Neural-network predictions for known or invented materials (not simulated directly)

Within ML-r2SCAN, hexagonal GaPd₂Zr₆ (P-62m) is found to have a ρ_0 × λ of 20.6 ×10⁻¹⁶ Ω m². Within ML-r2SCAN, orthorhombic InNi₂Th₂ (Cmmm) is found to have an energy of the lowest plasmon mode of 13.4 eV. Within ML-r2SCAN+rVV10, Ca2SnS3 (P-3m1) (at 300 K) is found to have a C_V of 1.66 MJ/(m³ K). triclinic F₂Li₂NiO (P-1) was studied in ML-r2SCAN+rVV10, where its electron effective mass along [001] equals 6.9 m_e. tetragonal CuGe₃Ni₂ (P4/mmm) was studied in ML-r2SCAN, where its Q_LSP (−ε′/ε″) at 633 nm equals 0.47. monoclinic CoPd₅Se₄ (C2) was studied in ML-r2SCAN, where its energy advantage of parallel spin alignment over the best alternative arrangement equals -7 meV per magnetic atom. Within ML-r2SCAN, tetragonal Ba₂Ga₄SnZn₃ (P-4m2) is found to have a worst-axis ρ_0λ of 45.1 ×10⁻¹⁶ Ω m². monoclinic CH₂O₂F₂·HF (P2₁) was studied in ML-r2SCAN+rVV10, where its density-of-states mass m_d* for holes equals 19.1 m_e. Within ML-r2SCAN+U, monoclinic Al₄La₄S₂₁Se₃W₄ (C2/m) is found to have an elastic modulus c66 of 17.2 GPa. orthorhombic Au₇LaZn₅ (Imm2) was studied in ML-r2SCAN, where its Fermi-surface rms average of v_F equals 6.82 ×10⁵ m/s. triclinic Co₂CrF₁₂NiRh (P-1) was studied in ML-r2SCAN+U and HSE06, where its combined IR intensity of all vibrational modes equals 5407 km/mol. monoclinic Ba₃NiO₁₂Ti₄ (P2/c) was studied in ML-r2SCAN, where its predicted slope of E_g versus the natural logarithm of volume equals 1.24 eV. monoclinic As₂BFeH₂O₁₀Sr (C2/c) was studied in ML-r2SCAN+U and HSE06, where its combined IR intensity of all vibrational modes equals 13872 km/mol. orthorhombic In₂Pd₃Sb (Cmcm) was studied in ML-r2SCAN, where its V/N equals 20.0 Å³/atom. Within ML-r2SCAN shifted to the HSE06 gap, monoclinic CaNiOSe (P2₁/m) is found to have a direct absorption coefficient at 589 nm of 2.8 per μm. Within ML-r2SCAN+rVV10, WN (10-10)/Pr₂O₂S (01-11) is found to have a minimum interfacial distance of 1.94 Å. TiPdSn (P63mc) was studied in ML-r2SCAN, where its frequency of the most intense IR-active phonon equals 210 cm⁻¹. Within ML-r2SCAN, orthorhombic Hf₄La₆Ni₅Sc₅ (Amm2) is found to have an ε_1 at 633 nm of -4.4. Within ML-r2SCAN+rVV10, tetragonal Ca₂CdTe₅Zn₂ (I-4m2) is found to have a zone-center wavenumber ν_LO of the highest longitudinal mode of 245 cm⁻¹. Within ML-r2SCAN+U, orthorhombic Co₂S₅Sr₂ (Ima2) is found to have a Fermi-surface rms average of v_F of 1.90 ×10⁵ m/s. cubic O₆PuRb₂Y (Fm-3m) was studied in ML-r2SCAN+U shifted to the HSE06 gap, where its 589 nm refractive index equals 2.28. orthorhombic HfMo₂Sc (Imm2) was studied in ML-r2SCAN, where its imaginary part of the dielectric constant due to interband transitions at 5 eV equals 11.3. Within ML-r2SCAN+rVV10, Ba4H2Ag2O4 (P-1) is found to have a density-of-states mass m_d* for holes of 5.9 m_e. Within ML-r2SCAN, orthorhombic In₄MgSb₃ (Immm) is found to have an interband ε_2 averaged over 800–2500 nm of 38.4.